Estimates for ideal, clean interfaces

monoclinic TaSe3(10-2) on Pu2C3-type Y2C3(110) by surrogate r2SCAN+rVV10 -> work of separation 1.99 J/m²